Surrogate-model predictions

I-4 Zr<sub>3</sub>Te(110)/P4/mmm MnPd(101) interface
functional: ML-predicted r2SCAN+rVV10
work of separation: 3.74 J m⁻²

P6<sub>3</sub>/mmc Nb<sub>2</sub>GaC(0001)/Fd-3m ZrW<sub>2</sub>(111) interface
functional: ML-predicted r2SCAN+rVV10
work of separation: 6.27 J m⁻²

Tl(0001)–Ca-ended CaZrO<sub>3</sub>(010) interface
functional: ML-predicted r2SCAN+rVV10
remark: this method failed a lab check: a work of adhesion's change between two substrates
work of separation: 0.57 J m⁻²

Fm-3m CaF<sub>2</sub>(110)/P4/nmm NdSF(001) interface
functional: ML-predicted r2SCAN+rVV10
work of separation: 0.57 J m⁻²